{"compound": "TaVB2Pd2O12", "space_group": "P21", "method": "ML-DFT-r2SCAN", "shear modulus μ [GPa]": 83}
{"compound": "Ta4NiRe3", "space_group": "I4/mmm", "method": "ML-DFT-r2SCAN", "shear modulus μ [GPa]": 120}
{"compound": "Nb5Pb2Te2", "space_group": "I4/mmm", "method": "ML-r²SCAN+rVV10", "shear modulus μ [GPa]": 26}
{"compound": "YB3C3", "space_group": "Cmme", "method": "ML-DFT-r2SCAN", "shear modulus μ [GPa]": 112}